{"compound": "Cu2InBSe4", "space_group": "P-4, no. 81", "system": "at T = 300 K", "method": "ML-DFT (r2SCAN)", "lattice thermal conductivity [W/m-K]": 3.24}
{"compound": "Ra4PdO6", "space_group": "R-3c, no. 167", "system": "at T = 300 K", "method": "ML-DFT (r2SCAN)", "lattice thermal conductivity [W/m-K]": 2.39}
{"compound": "Co2P2O7", "space_group": "P21/c", "system": "at 300 K", "method": "ML-r2SCAN+U", "lattice thermal conductivity [W/m-K]": 2.42}
{"compound": "CaTe", "space_group": "Fm-3m", "system": "at 300 K", "method": "ML-r2SCAN+rVV10", "lattice thermal conductivity [W/m-K]": 11.8}